At the ML-r²SCAN+U level, CaCoPdO4 [Imma] (at a temperature of 300 K) shows a phonon thermal conductivity parallel to c of 8 W/(m K). According to ML-r2SCAN, Sc6MnAl2V6O25 [Pmmm] (at a temperature of 300 K) has a phonon thermal conductivity parallel to c of 7 W/(m K).